{"compound": "Ca2MgRe6Si2O28", "space_group": "P-1, #2", "method": "ML-HSE06", "predicted bandgap [eV]": 5.13}
{"compound": "actinium yttrium sulfide AcYS4", "space_group": "I-4m2, #119", "system": "Sm incorporated on the Y sublattice (Sm_Y)", "method": "an ML model of the study of a defect (r²SCAN+rVV10, against HSE06's band edges)", "remark": "further charges may be stable", "ΔEf of the defect at midgap under optimal growth conditions for its formation [eV]": -0.05}
{"compound": "BaCaSiS4", "space_group": "P21/m, #11", "method": "ML-HSE06 with spin-orbit coupling where it matters, over all directions", "electron effective mass m* [mₑ]": 0.78}
{"compound": "Pd3B/AlN (0001) interface", "method": "ML-r²SCAN with HSE06 band edges", "remark": "this method failed a lab check", "n-SBH [eV]": 2.84}
{"compound": "Sb4Se3O3", "space_group": "Pmc21, #26", "system": "neutral Sb vacancy (V_Sb), under antimony-rich conditions", "method": "ML-r²SCAN+rVV10", "formation energy [eV]": 2.40}
{"compound": "gadolinium cobalt nickel arsenide Gd2Co3Ni15As13", "space_group": "Cm, #8", "system": "Ni and Co on each other's sites, charge: 0", "method": "ML-r²SCAN", "ΔE for site exchange of a nearby atom pair [eV]": 0.17}
{"compound": "NbIr3 on CdZnTe2(001)", "method": "ML-r²SCAN with HSE06 band edges", "remark": "this method failed a lab check", "n-SBH [eV]": 0.96}
{"compound": "Cr3Pd/a-ZrO2 stack", "method": "ML-r²SCAN", "remark": "a learned potential made the glass; this method failed a lab check", "effective work function (EWF) [eV]": 4.18}